Within ML-r²SCAN+rVV10 with HSE06 band edges, PbTi3O7(001) (P21/m)/CaO2(001) (I4/mmm) is found to have a ΔE_v (film relative to the substrate) of 0.15 eV.